Estimates, from a fitted model

Columns: ML-estimated thermal conductivity [W/(m K)]; ML-estimated Debye temperature [K]
Ca3GaAs3 = 1.81, 304
Ge7TeSe9 = 1.05, 167
Yb0.21Sc0.79BO3 = 7.9, 610
LiMgS0.02Bi0.98 = 4.40, 252
Ag0.2Te0.8 = 6.5, 163
Mn4SmB3O10 = 2.47, 489
Bi2Mg2Sr = 3.82, 225
BaKTe = 0.88, 157
Sc1.94Ce0.06HgS4 = 1.80, 253
BaN4S7 = 1.51, 203
TiC0.11N0.89 = 48.7, 875
TlCeDyAsS5 = 0.72, 225
SrMgGe2O6 = 3.83, 467
Co2Ge2Au = 24.4, 313
NiAsTe = 22.8, 286
RbGdTe2O8 = 2.66, 302
Rb4Bi2BrCl3F12 = 0.52, 157
Ag4Sb3PS9 = 0.337, 172
SrLa4CO9 = 1.48, 364
Cd3SnO = 12.4, 146
Bi2S0.12Se2.88 = 0.81, 174
InAsTe3 = 0.65, 164
Ca3.42Tm0.58Bi3 = 1.02, 188
PbBiSrSe3F = 0.67, 184
Dy6K3LiBa2Cl26 = 0.69, 200
CaSb2S4 = 1.16, 226
AsPtTi = 3.13, 274
I4/mmm Ca0.5Sr0.5Co1.93As2 = 12.2, 271
Cmce Zr5Ge2Sb2 = 5.4, 309
Ga1.7Cu0.3Se2.85 = 2.78, 248
SrMg(CO3)2 = 3.14, 492
ZnFe3Sr2As4 = 2.12, 258